compound & theory & remark & result \\
\hline
NiAl (110) bonded to MgWO$_{4}$ (010) (wolframite structure) & ML-r²SCAN+rVV10 with HSE06 band edges & - & n-type SBH 0.63 eV \\
melt-quenched amorphous Cu$_{0.7}$Ba$_{0.3}$ & ML-r2SCAN & a learned potential made the glass & formation energy E$_{f}$ 0.00 eV atom⁻¹ \\